formula  symmetry  functional  dielectric loss factor ε″ at 633 nm wavelength
Zn2MnSe4  I4/mmm  ML-r²SCAN+rVV10  4.7
orthorhombic Mg$_2$Rh$_2$Si  Fdd2  ML-r²SCAN  14.9
tetragonal CrCo$_{12}$  I4/mmm  ML-r²SCAN  26.4
Hf5InNi19Sn  P3m1  ML-r²SCAN  28.3